orthorhombic BaSrMgAs2 [Pmma, #51]; ML-r²SCAN+rVV10; bulk modulus B 41.6 GPa
rhombohedral Ti3MoC4 [R-3m, #166], (10-17) slab; ML-r2SCAN meta-GGA; H2O adsorption energy (r2SCAN) -0.56 eV
melt-quenched amorphous B22.3Si7.2Ta6.5O64; ML-r²SCAN+rVV10 (remark: a learned potential made the glass); E-modulus 44.2 GPa
Pnma Mg2SiO4(100) on Fd-3m Si(110), fit 4; ML-r²SCAN+rVV10 (remark: this method failed a lab check); interfacial work of separation 0.86 J/m²
melt-quenched amorphous Zr13.8Ga12.4La5.8Ti4.4O63.6; ML-r²SCAN+rVV10 (remark: a learned potential made the glass); E-modulus 113 GPa
AlGaN2(10-10) contacted by VSn2; ML-r2SCAN meta-GGA; interfacial energy per unit area (γ_int) 1.53 J/m²
orthorhombic ScAlP2 [Pnma, #62], (2 1 0) slab; ML-r2SCAN meta-GGA; E_surf 0.85 J/m²
K2NaAlH6 [R-3m], interstitial Al; ML-HSE06 hybrid DFT (remark: further charges may be stable); ε(1-/0) − Ev 3.38 eV
melt-quenched amorphous silicon-arsenic-tellurium-selenium (20 at.% Si, 10 at.% As, 17 at.% Te and 53 at.% Se); ML-r²SCAN+rVV10 (remark: a learned potential made the glass); E-modulus 13.2 GPa
tetragonal CuPdTe3 [P4/nmm, #129], (1 0 1) slab; ML-r²SCAN+rVV10; E_vac − EF 4.92 eV
monoclinic KLaW2O8 [C2/c, #15]; ML-r2SCAN meta-GGA; effective mass (holes) 4.7 m0
orthorhombic Y3RhPd2In2Sn [Amm2, #38]; ML-r2SCAN meta-GGA; plasma frequency 3.43 eV
Sr5Ga2Bi2Rh2 [I4/mmm]; ML-r²SCAN+rVV10; G-modulus 23.3 GPa
Ca2Mg4Mn3As6 [Ibam], (010) surface, from the bulk band edges; ML-r2SCAN meta-GGA; ionization potential (IP) 4.07 eV
Si0.75Ge0.25/Si0.34375Ge0.65625 heterojunction, pseudomorphic on Si0.5Ge0.5(001); ML-HSE06 + spin-orbit coupling (remark: this method failed a lab check); conduction band offset of the second layer with respect to the first layer 0.34 eV
hexagonal LaBr3 [P63/m, #176], Ti_La center; ML-r²SCAN with HSE06 band edges (remark: further charges may be stable); ε(1-/0) − Ev 2.95 eV